crystal & symmetry & system & functional & remark & result \\
\hline
Sr3Al2As4 & C2/c & manganese-for-aluminum substitution & ML-HSE06 hybrid DFT & further charges may be stable & (0/+1) level relative to the valence band maximum 0.01 eV \\
LuZn3P3 & P63/mmc & - & ML-r2SCAN meta-GGA & - & hole effective mass m_p* 0.41 m_e \\
Sm2C2Pd (101) surface & C2/c & - & ML-RPBE & - & RPBE ΔE_ads(*O) -1.62 eV \\
RaPbO3 & Imma & - & ML-HSE06 hybrid DFT & - & estimated electronic band gap 0.20 eV \\